# Approximate values from a learned model for known or invented materials (not calculations)

[ML-r2SCAN+U and HSE06] Sr2MnB2O6 (C2/m, #12): electronic permittivity = 3.12